Calculated results with some random noise added

Task: estimate the approximate HSE06 result for an O self-interstitial paired with Hf-site Ti in HfO2 [Pca21, orthorhombic].
Answer: (0/2-) CTL above the VBM 1.99 eV

Q: What does approximate HSE06 give for a Si antisite on the C site paired with a Si antisite on the C site in 4H-SiC?
A: The binding energy of the complex (positive = bound) for (Si_C-Si_C)^0 from Si_C^0 + Si_C^0 is 0.29 eV.

Task: estimate the approximate HSE06 result for O-site N paired with Al-site Mg in theta-Al2O3 [C2/m, monoclinic] (remark: Mg_Al–N_O(+3) has rearranged away from the named sites; the host may rearrange around Mg_Al–N_O(+3)).
Answer: binding energy of the complex (positive = bound) for (Mg_Al-N_O)^3+ from Mg_Al^0 + N_O^3+ 1.62 eV